Machine-learning estimates, not calculations

When R-3m Pt2Te3(0001) on F-43m AlAs(111)A is calculated with ML-r²SCAN+rVV10 (remark: this method failed a lab check: work of separation), the work of separation is 0.64 J/m².

When a cubic TmMg (110)/hcp lutetium (0001) junction is calculated with ML-r²SCAN+rVV10, the work of separation is 2.39 J/m².